Predictions of a model fitted to DFT for real and hypothetical materials:

Within ML-r2SCAN+rVV10, Ga₇TeSe₁₀ (Cc) is found to have a ⟨ω_ph⟩ of 153 cm^-1.
SnMn₄NbC₂ (P6̄m2) was studied in ML-r2SCAN, where its electronic density of states at the Fermi level N(E_F) equals 0.410 per eV per atom.
Within ML-r2SCAN, Sb9NbO25 (I-4) is found to have an ab-plane effective electron mass of 0.40 m_0.
Mg36Ni11Sn7Pt21 (C2/c) was studied in ML-r2SCAN, where its average volume per atom equals 16.4 A^3/atom.